Surrogate-model predictions

ML-DFT (r2SCAN) gives a Pt3Sb gate electrode on amorphous SiO2 (remark: a learned potential made the glass) a work per unit area to separate the interface without relaxation of 0.04 J/m².

ML-r²SCAN+rVV10 with HSE06 band edges predicts that cubic NdTe(100) on top of cubic AlSb(100) (remark: this method failed a lab check; 4f levels left out) has an electron injection barrier of 0.84 eV.

ML-DFT (r2SCAN) gives orthorhombic Na2Ba4Mo2O11 (Amm2) an electron effective mass of 2.09 m0.

ML-r²SCAN+rVV10 predicts that tetragonal Pb4PuSe5 (I4/mmm) has a formation energy from the elements of -0.96 eV atom⁻¹.

ML-r²SCAN+rVV10 predicts that hexagonal Ti2AlN(0001)/cubic Be2C(111) (remark: this method failed a lab check) has a W_sep of 2.47 J/m².

ML-HSE06 + SOC gives the In0.4375Ga0.5625As0.9375Sb0.0625/AlAs0.75P0.25 heterojunction (substrate: GaAs0.5625P0.4375(001)) (remark: this method failed a lab check) an E_c(AlAs0.75P0.25) - E_c(In0.4375Ga0.5625As0.9375Sb0.0625) of 0.20 eV.

ML-DFT (r2SCAN) gives Cu2CoGaS4 (I-42m) a plasma frequency of 1.08 eV.

ML-DFT (r2SCAN) predicts that monoclinic ordered Ba0.4Ca0.6H2 (C2/m) has a high-frequency relative permittivity of 3.95.